Neural-network predictions for materials that may not exist (not simulated directly)

When tetragonal Gd₂BiGe₂ in P4/mbm, No. 127 is calculated with ML-DFT (r2SCAN), the log moment slope with log volume is 0.05. We ran ML-DFT (r2SCAN) on monoclinic HfZr₅C₃ in C2/m, No. 12 and found that its elastic constant (C13) is 86 GPa.